a-Si0.44Sn0.39Ca0.17O1.83 was studied in ML-DFT (r2SCAN) (remark: a learned potential made the glass), where its total dielectric constant (electronic + ionic) equals 9.0.

Within ML-DFT (r2SCAN), a-Al0.64Si0.26B0.1O1.63 (remark: a learned potential made the glass) is found to have a total dielectric constant (electronic + ionic) of 6.58.

a-Al0.38Si0.36Ca0.26OxNy (N/(N+O) = 0.5) was studied in ML-DFT (r2SCAN) (remark: a learned potential made the glass), where its total dielectric constant (electronic + ionic) equals 10.2.

a-Hf0.59Zr0.24Si0.17OxNy (N/(N+O) = 0.5) was studied in ML-DFT (r2SCAN) (remark: a learned potential made the glass), where its total dielectric constant (electronic + ionic) equals 22.7.